# A fitted model's guesses for materials that may not exist (not calculations)

Sr5LaZn6Sn15Bi4 (P-4m2)
functional: ML-DFT-r2SCAN
cohesive energy E_c: 2.89 eV atom⁻¹

Y3Au2In4 (C2/m)
functional: ML-DFT-r2SCAN
elastic modulus c33: 123 GPa

C24H26N8 (P-1)
functional: ML-r2SCAN+rVV10 shifted to the HSE06 gap
direct-transition absorption onset at α = 1 × 10⁴ cm⁻¹: 3.78 eV

Sr2ZnCd5Hg2Se10 (Pmm2)
functional: ML-r2SCAN+rVV10
Poisson's ratio: 0.356

NaTl7Pd2Br17 (P63/m), Vac_Tl^0 center, μ_Tl at the Tl-rich limit
functional: ML-r2SCAN+rVV10
formation energy before relaxation: 2.08 eV

K2CoNpO6 (I4/mmm)
functional: ML-DFT-HSE06
estimated E_g^dir: 2.43 eV

CaPd4Al (Cmmm)
functional: ML-DFT-r2SCAN
density: 7.75 g/cm³

Mg6PdHf2 (P-62m)
functional: ML-DFT-r2SCAN
Young's modulus E: 86 GPa

Sr2LaSbO6 (P23)
functional: ML-DFT-r2SCAN
phonon free energy F_ph(1000 K): -279 meV per atom

Ac3CrO6 (R-3), Vac_O^0 center
functional: ML-r2SCANh
change in total cell magnetization due to one vacancy: 0.007 Bohr magnetons

Rb2CuBr5 (P4/mmm)
functional: ML-r2SCAN+rVV10
bulk modulus under hydrostatic loading: 15 GPa

Ti2InGa (Ama2)
functional: ML-DFT-r2SCAN
magnetic moment: 0.001 μB/atom

Ba2MgBi2 (Cmc21), Si_Bi center, under the most favorable growth conditions for the defect
functional: ML-r2SCAN+rVV10 with HSE06 band edges
remark: further charges may be stable
formation energy E_f of the defect with charge -1 for a Fermi level at the top of the valence band: 1.64 eV

AgCuAlF6 (C2/c), temp. 300 K
functional: ML-DFT-r2SCAN
volumetric specific heat at constant volume: 2.62 MJ/(m³ K)

HfCu5 (F-43m)
functional: ML-DFT-r2SCAN
maximum local moment m_max: 0.180 Bohr magnetons

GdSn2Si2 (I4/mmm)
functional: ML-DFT-r2SCAN
elastic modulus c13: 47 GPa